Machine-learning estimates, not calculations

formula & symmetry & system & theory & remark & result \\
\hline
baddeleyite-type HfO2 & - & Lu_Hf-Mg_Hf pair & surrogate HSE06 & shallow levels aren't counted & transition level above valence band (+2/+1) 0.17 eV \\
α-quartz SiO2 & - & K on Si's site next to S on O's site & estimated HSE06 & shallow levels aren't counted & transition level above valence band (+1/-1) 2.44 eV \\
cubic Y2O3 & Ia-3 & first-neighbour pair formed by Ba substituting for Y and a vacancy on the Y sublattice & ML-predicted HSE06 & shallow levels aren't counted & transition level above valence band (0/-1) 1.49 eV \\
silicon & - & V_Si-Mn_i complex & ML-predicted HSE06 & shallow levels aren't counted & energy of the 0/-1 transition above the valence band top 0.89 eV \\